Neither calculated nor measured, every value below is a machine-learned model's estimate of what the named method would find. Some random noise has been added.

If you need the binding energy (positive if they attract) (between neutral defects) for interstitial Ta neighboring interstitial Fe in beta-Ga2O3, estimated DFT-HSE06 gives about 0.7 eV.
Checked the estimated r2SCAN+rVV10 relaxed interfacial work of separation for NiAl(110) in contact with rhombohedral oxyfluoride-structured YOF(0001) across an interface containing 1/4 ML of manganese (remark: this method failed a lab check: a work of adhesion's change between two substrates) and got 0.8 J/m^2.
In the estimated DFT-r2SCAN description of the Li/SiGe(110) heterointerface hosting tantalum at an interstitial site (remark: an idealized interface), the segregation energy per dopant atom is -0.8 eV.
When Cr(110) deposited over 0.69 ML of boron on N-terminated antiperovskite-structured Ti3AlN(001) (remark: not checked against measurements) is treated with estimated DFT-r2SCAN, the film-substrate work of separation (including relaxation, with the impurity remaining on the surface where it is more stable) is 5.0 J/m^2.
The predicted segregation energy per dopant atom for substitutional sulfur at the buried interface of Y3Si5-covered Ge(110) (remark: an idealized interface), using estimated DFT-r2SCAN, is -2.33 eV.
We report the estimated DFT-r2SCAN dopant segregation energy for interstitial zinc at the interface between AlO1.29N0.14 and Si(001) (remark: an idealized interface; a learned potential made the glass) as -0.9 eV.
If you need the E<sub>bind</sub> (neutral pair from neutral constituents, positive if bound) for interstitial H next to interstitial S in anatase TiO2 (I41/amd), estimated DFT-HSE06 gives 2.4 eV.
